Rough figures, taken from calculations and perturbed at random

{"formula": "bulk 2H-tungsten(IV) selenide", "case": "Co_i diffusion, neutral, unpaired electrons: 1", "xc": "approximate DFT-r2SCAN", "remark": "At the lowest form or the saddle a carrier is only weakly bound, and spreads over much of the supercell", "migration barrier (within the (0 0 1) plane) [eV]": 1.11}
{"formula": "CdTe (cadmium(II) telluride)", "case": "Sn_i diffusion, +2 charge state", "xc": "approximate DFT-r2SCAN", "migration barrier (in all three dimensions) [eV]": 1.15}
{"formula": "α-quartz silicon(IV) oxide", "case": "Be_i diffusion, +2 charge state", "xc": "approximate DFT-HSE06", "migration barrier (along [0 0 1]) [eV]": 0.68}
{"formula": "wurtzite beryllium monoxide", "case": "Hf_i diffusion, +4 charge state", "xc": "approximate DFT-r2SCAN", "migration barrier (within the (0 0 1) plane) [eV]": 2.16}
{"formula": "AlN (aluminium nitride)", "case": "C_i diffusion, +2 charge state", "xc": "approximate DFT-r2SCAN", "migration barrier (within the (0 0 1) plane) [eV]": 1.25}
{"formula": "anatase titanium(IV) oxide", "case": "Cl_i diffusion, +1 charge state", "xc": "approximate DFT-HSE06", "migration barrier (within the (0 0 1) plane) [eV]": 0.96}
{"formula": "AlAs (aluminium arsenide)", "case": "S_i diffusion, -2 charge state", "xc": "approximate DFT-HSE06", "migration barrier (in all three dimensions) [eV]": 0.83}
{"formula": "SnO", "sg": "P4/nmm", "case": "Al migration by the interstitial mechanism, tetragonal, charge +3", "xc": "approximate DFT-r2SCAN", "remark": "The lowest form's or the saddle's largest moves, in the smaller cell and then in HSE06, add up to over 0.8 Å, so HSE06's value is less sure", "migration barrier (within the (0 0 1) plane) [eV]": 1.93}
{"formula": "Ag", "sg": "Fm-3m", "case": "Nb migration by the vacancy mechanism, fcc, on Ag's site, paired with a vacancy of Ag", "xc": "approximate DFT-r2SCAN", "migration barrier (in all three dimensions) [eV]": 0.98}
{"formula": "diamond-cubic carbon", "case": "Zr_i diffusion, neutral", "xc": "approximate DFT-r2SCAN", "remark": "r2SCAN's barrier changed by +0.37 eV from the smaller supercell to the larger, so it may not be converged in the cell's size", "migration barrier (in all three dimensions) [eV]": 3.77}
{"formula": "ZnTe (zinc telluride)", "case": "diffusion of the Sn_Zn-V_Zn complex, neutral", "xc": "approximate DFT-r2SCAN", "migration barrier (in all three dimensions) [eV]": 1.26}
{"formula": "SiC", "sg": "F-43m", "case": "Al migration by the vacancy mechanism, 3C, on Si's site, paired with a vacancy of Si, charge -1", "xc": "approximate DFT-HSE06", "remark": "The program warned of excitonic_instability at the lowest form or on the highest hop, so an electronic state may not be the lowest; At the highest saddle the closed shell isn't the lowest electronic state; If the spin changes on the way, to 2 unpaired electrons, the barrier in r2SCAN could be as low as 4.79 eV; If the spin changes on the way, to 2 unpaired electrons, the barrier in HSE06 could be as low as 5.42 eV", "migration barrier (in all three dimensions) [eV]": 6.46}